# Neural-network predictions for materials that may not exist

ML-DFT-r2SCAN predicts that PdY2Mg2AlB12 (#26) has a formation energy of -0.44 eV per atom.